Wherever a method is named below, the value is a machine-learned estimate of what it would give, not a calculation or measurement. Some random noise has been added.

System: interstitial Ti adjacent to Bi at a site normally held by Se in WSe2 (P63/mmc); functional: ML-estimated HSE06; binding energy (drop in energy from two distant neutral defects to one neutral pair): 1.07 eV.
Checked the ML-estimated HSE06 neutral-pair binding energy for S at an interstitial site next to the C-on-N substitution in bulk hexagonal BN and got about 3.1 eV.
Entry for Si occupying one Ca site directly beside a vacancy on the F sublattice in fluorite CaF2: ML-estimated HSE06 binding energy (cost of moving the two defects far apart, all species neutral) = -1.0 eV.
With the ML-estimated HSE06 functional, the neutral complex binding energy for a pair of adjacent defects in AlN (P63mc) comprising one Cl atom in place of a host N atom and Se substituting for N works out to about -0.1 eV.
The pairwise binding energy obtained with ML-estimated HSE06 for the Si-on-O substitution with the Mo-on-Zn substitution as its nearest neighbour in ZnO (remark: all defects neutral) is about 3.28 eV.
If you need the pair binding energy for H at an interstitial site directly beside an interstitial Au atom in Al2O3 (R-3c) (remark: all defects neutral), ML-estimated HSE06 gives 3.6 eV.
In this work, the neutral binding energy (referenced to the two isolated neutral defects, positive if pairing is favoured) for interstitial Hf captured by the Mo monovacancy in bulk 2H-MoS2 at the ML-estimated HSE06 level is 5.61 eV.
Note that the ML-estimated HSE06 binding energy (separated minus paired, all defects neutral) for the Pd interstitial directly beside interstitial Al in GaP (F-43m) is 1.2 eV.
